ML estimates (not calculations).

When Zn4ZrN4 in P4/nbm is calculated with ML-r2SCAN, without spin-orbit coupling, over all directions, the electron effective mass is 0.248 mₑ. When the Pt3Sn(111)/PtS2 monolayer contact is calculated with ML-r2SCAN+rVV10 with HSE06 band edges (remark: this method failed a lab check), the electron barrier height is 1.05 eV.